Estimated by a model fitted to DFT

Calculations on HfSiO₄(110)/InAs(100) with estimated r2SCAN+rVV10 yield a work of separation of 0.52 J/m². Calculations on P-62m TaN(10-10) on I4/mcm CoSn2(101) with estimated r2SCAN+rVV10 yield a work of separation of 2.56 J/m². Calculations on Pm-3n Nb3Sn(111) on P-3m1 Ti2O(10-10) with estimated r2SCAN+rVV10 yield a work of separation of 4.13 J/m². Calculations on TaTe₂(20-1)/Th₂N₂Te(101) with estimated r2SCAN+rVV10 (remark: this method failed a lab check: work of separation) yield a work of separation of 0.78 J/m². Calculations on VB₂(10-12)/LaMg₂(111) with estimated r2SCAN+rVV10 yield a work of separation of 3.17 J/m². Calculations on HfMo₂(110)/LiI(110) with estimated r2SCAN+rVV10 (remark: this method failed a lab check: work of separation) yield a work of separation of 1.01 J/m². Calculations on bcc W(100)/SrGa₄(101) with estimated r2SCAN+rVV10 yield a work of separation of 3.81 J/m². With estimated r2SCAN+rVV10, we obtain for K₂SiF₆(111)/Cs₂O(0001) a work of separation of 0.18 J/m². With estimated r2SCAN+rVV10, we obtain for FePt(001)/MgF₂(101) (remark: this method failed a lab check: work of separation) a work of separation of 0.86 J/m². Calculations on F-43m ZnS(110) on Pm-3m CsBr(110) with estimated r2SCAN+rVV10 yield a work of separation of 0.29 J/m². With estimated r2SCAN+rVV10, we obtain for PdTe₂(0001)/Zr₅Si₃(0001) a work of separation of 2.6 J/m². Calculations on Cu(110)/PbBrF(001) with estimated r2SCAN+rVV10 (remark: this method failed a lab check: work of separation) yield a work of separation of 0.5 J/m². With estimated r2SCAN+rVV10, we obtain for TmAu(100)/Ca(111) a work of separation of 2.19 J/m². Calculations on I4/mcm Ir3Si(001) on Pm-3m Sr3SnO(100) with estimated r2SCAN+rVV10 yield a work of separation of 2.88 J/m². Calculations on P-3m1 HfTe2(0001) on R-3m PtTe(0001) with estimated r2SCAN+rVV10 yield a work of separation of 0.44 J/m². Calculations on LuRh₂(100)/AlInAs₂(001) [zincblende (100)] with estimated r2SCAN+rVV10 (remark: this method failed a lab check: work of separation) yield a work of separation of 2.62 J/m². Calculations on LuPd(100)/MgGeN₂(100) with estimated r2SCAN+rVV10 (remark: this method failed a lab check: work of separation) yield a work of separation of 2.91 J/m². Calculations on ScRh₃(100)/CuAl₂(211) with estimated r2SCAN+rVV10 yield a work of separation of 5.03 J/m². Calculations on the IrSi(011) (MnP structure)–Ag(001) interface with estimated r2SCAN+rVV10 (remark: this method has passed no lab check, and failed one on pairs that react) yield a work of separation of 2.28 J/m². Calculations on Lu(0001)/V₃B₄(001) with estimated r2SCAN+rVV10 yield a work of separation of 3.93 J/m². With estimated r2SCAN+rVV10, we obtain for Fm-3m Pd(110) on Pnma Ru4Si3(001) a work of separation of 4 J/m². Calculations on TaS₂(0001)/Ba₂ZrO₄(001) with estimated r2SCAN+rVV10 (remark: this method failed a lab check: work of separation) yield a work of separation of 0.6 J/m². Calculations on the LaGaO₃(010) (orthorhombic perovskite structure)–RuAl(110) interface with estimated r2SCAN+rVV10 (remark: this method failed a lab check: a work of adhesion's change between two substrates) yield a work of separation of 2.39 J/m². Calculations on Pm-3m Ba3SnO(100) on Pbam Ru5Si3(100) with estimated r2SCAN+rVV10 yield a work of separation of 2.38 J/m². Calculations on InTe(110)/HoMg(110) with estimated r2SCAN+rVV10 yield a work of separation of 1.86 J/m². With estimated r2SCAN+rVV10, we obtain for Fe₄N(110)/ScGe(001) a work of separation of 2.88 J/m². With estimated r2SCAN+rVV10, we obtain for Se(10-10)/CaCd₂P₂(10-11) a work of separation of 0.46 J/m². With estimated r2SCAN+rVV10, we obtain for the Ta₂O₅(110) (B-type pentoxide structure)–Ca(111) interface (remark: this method failed a lab check: a work of adhesion's change between two substrates) a work of separation of 2.11 J/m². Calculations on hexagonal MoTe₂(0001)/ZnAl₂S₄(111) with estimated r2SCAN+rVV10 yield a work of separation of 0.62 J/m². With estimated r2SCAN+rVV10, we obtain for Li₂S(110)/CaZrO₃(100) a work of separation of 1.33 J/m². Calculations on the CaTiO₃(100) (orthorhombic perovskite structure)–CuPd(110) interface with estimated r2SCAN+rVV10 (remark: this method failed a lab check: a work of adhesion's change between two substrates) yield a work of separation of 1.09 J/m². With estimated r2SCAN+rVV10, we obtain for Pm-3m BaNbO3(100) on P-3m1 Co2AlSi2(0001) a work of separation of 1.97 J/m².